Wherever a method is named below, the value is a machine-learned estimate of what it would give, not a calculation or measurement. Some random noise has been added.

According to estimated r2SCAN meta-GGA, the interface segregation energy for the CaAl₂/Si(100) interface with the vanadium interstitial (remark: an idealized interface) equals -0.7 eV.
The estimated r2SCAN meta-GGA prediction for the segregation energy (energy change on moving the dopant from inside the semiconductor to its most stable interface site) of one Mn atom in an interstitial position placed at the ZrGe-on-Si(111) interface (remark: an idealized interface) is -3.2 eV.
If estimated r2SCAN meta-GGA is used for Ta on SiGe(110) with B on a host lattice site at the interface (remark: an idealized interface), the resulting interfacial segregation energy (energy at the preferred interface site, taking the semiconductor interior as zero) is about -1.5 eV.
Estimated r2SCAN meta-GGA | an interface between CuZn (relaxed from COD 9008814) and Si(111) containing substitutional P on the Si site (remark: an idealized interface) | dopant segregation energy (best interface site relative to the semiconductor interior, negative if the interface is preferred) | -0.44 eV
For one Cr atom in an interstitial position placed at the Lu₅Si₃ (relaxed from COD 7222809)-on-Si(100) interface (remark: an idealized interface), the energy of segregation (dopant at the optimal interface site minus dopant in the semiconductor) expected from estimated r2SCAN meta-GGA is -2.4 eV.
For the best-site segregation energy (interface minus semiconductor interior) of an extra O atom between lattice sites at the junction of Cd and Si(111) (remark: an idealized interface), estimated r2SCAN meta-GGA yields -0.3 eV.
Checked the estimated r2SCAN meta-GGA dopant segregation energy for a substitutional Sn atom at the IrGa/Si(110) interface (remark: an idealized interface) and got -1.4 eV.
Note on substitutional S at an interface site in the Y/Si(111) stack (remark: an idealized interface): dopant segregation energy (positive if the dopant prefers the semiconductor interior to every interface site) with estimated r2SCAN meta-GGA is about -5.7 eV.
Next is N at a site normally held by Ge at the interface of Ge(100) with an overlayer of CaSi (remark: an idealized interface), where estimated r2SCAN meta-GGA puts the minimum segregation energy (interface minus semiconductor interior, at the most favourable site) at -3.4 eV.
The estimated r2SCAN meta-GGA segregation energy per dopant atom for the N interstitial at the Si(110) face beneath a layer of SrGe (remark: an idealized interface) is -1.97 eV.
Here the segregation energy (negative when the best interface site is more stable than a site inside the semiconductor) for an interstitial Zr atom at the buried interface of ScPt-covered SiGe(100) (remark: an idealized interface) is given by estimated r2SCAN meta-GGA as -1.84 eV.
If you need the energy of segregation (dopant at the optimal interface site minus dopant in the semiconductor) for an extra Ag atom between lattice sites at the Si(110) face beneath a layer of ZrSi (FeB type) (remark: an idealized interface), estimated r2SCAN meta-GGA gives -1.15 eV.
The entry for a single In atom replacing Si at the boundary between SiGe(100) and a film of a-Si₀.₆Ca₀.₄O₁.₁₆N₀.₂₉ (remark: an idealized interface; a learned potential made the glass) records the estimated r2SCAN meta-GGA energy of segregation (dopant at the optimal interface site minus dopant in the semiconductor) as -0.2 eV.
We report the estimated r2SCAN meta-GGA segregation energy per atom (most stable interface position minus a position inside the semiconductor) for one Pd atom in an interstitial position at the buried interface of Rh₂Ge-covered Si(100) (remark: an idealized interface) as about -1.6 eV.
If estimated r2SCAN meta-GGA is used for the O interstitial at the interface that Si(111) forms with Hf₃Si₂ (remark: an idealized interface), the resulting segregation energy (minimum dopant energy over interface sites minus its energy within the semiconductor) is -1.9 eV.
Question: For Ga substituting for Si at the interface of Si(100) with an overlayer of YNi (relaxed from COD 2106095) (remark: an idealized interface), what is the dopant segregation energy in estimated r2SCAN meta-GGA? Answer: about -1.28 eV.
In estimated r2SCAN meta-GGA, the dopant segregation energy (best interface site relative to the semiconductor interior, negative if the interface is preferred) associated with vanadium at an interstitial site at the interface of Si(100) with an overlayer of a-HfTiO₄ (remark: an idealized interface; a learned potential made the glass) is -0.4 eV.
